Rough figures, taken from calculations and perturbed at random

Calculations on Cl on O's site next to Ga on Al's site in α-Al2O3 [R-3c] with approximate HSE06 yield a (2+/+) double donor level above the valence band of 0.1 eV.
With approximate HSE06, we obtain for the Y-Si pair (Y_Al–Si_Al) in 2H-AlN a binding energy for Fermi energy at mid-gap (positive if bound) of 0 eV.
Calculations on the F-Be pair (F_i–Be_Ga) in wurtzite GaN [P63mc] with approximate HSE06 (remark: Be_Ga–F_i can rearrange into a lower defect; F_i can rearrange into a lower defect) yield a binding energy for (Be_Ga-F_i)^× from Be_Ga′ + F_i^• (positive if bound) of 1.71 eV.
Calculations on the F-Ba pair (F_i–Ba_Hf) in monoclinic HfO2 [P21/c] with approximate HSE06 (remark: Ba_Hf–F_i can rearrange into a lower defect; the host may rearrange around Ba_Hf(0); F_i can rearrange into a lower defect) yield a binding energy for (Ba_Hf-F_i)′ from Ba_Hf^× + F_i′ (positive if bound) of 1.94 eV.
With approximate HSE06, we obtain for the H-F pair (H_i–F_O) in baddeleyite (ZrO2) a binding energy for (F_O-H_i)^× from F_O^• + H_i′ (positive if bound) of 0.29 eV.
With approximate HSE06, we obtain for the vacancy-Na pair (V_Cd–Na_Cd) in zincblende CdTe [F-43m] a (−/3−) transition level above the valence band of 0.66 eV.
With approximate HSE06, we obtain for the W-C pair (W_Hf–C_O) in ZrHfO4 [Pc] (long-range-ordered alloy) (remark: some electrons of C_O–W_Hf(-5) may be the host's own; some electrons of W_Hf(-6) may be the host's own; W_Hf(-6) may not be converged; the host may rearrange around W_Hf(-6)) a binding energy for Fermi energy at the conduction band edge (positive if bound) of -0.37 eV.
Calculations on B on Si's site next to vanadium (V, which isn't a vacancy) on Si's site in 4H-SiC [P63mc] with approximate HSE06 yield a (0/−) acceptor level below the conduction band of 1.82 eV.
With approximate HSE06, we obtain for S on O's site next to interstitial F in α-quartz SiO2 [P3221] (remark: F_i can rearrange into a lower defect) a binding energy for (S_O-F_i)^• from S_O^• + F_i^× (positive if bound) of 2.31 eV.